ML-r²SCAN+rVV10 predicts that P14H11CdClN4Te (P-1) has a hole effective mass m$_p$* of 4.8 m₀.